About these data: all values are estimated by a machine-learned model of the named method and are neither calculated nor measured. Some random noise has been added.

Our surrogate r2SCAN estimate of the interfacial dopant segregation energy for substitutional Te at the junction of Lu5Si3 and Si(001) (remark: an idealized interface) is about -2.23 eV.
Applied to a layer of Ag(111) on a substrate of baddeleyite-type HfO2(111) with H at 0.57 monolayer coverage sandwiched between them (remark: not checked against measurements), surrogate r2SCAN gives the work of separation (relaxed, with the impurity staying on whichever surface gives the lower energy) as 0.48 J/m².
In the surrogate r2SCAN description of Ga on the Ge sublattice located at the Ge(001)/TiIr boundary (remark: an idealized interface), the segregation energy (minimum dopant energy over interface sites minus its energy within the semiconductor) is -0.6 eV.
Our surrogate r2SCAN estimate of the segregation energy for an interface between YGe and Si(001) containing an interstitial S atom (remark: an idealized interface) is about -3.55 eV.
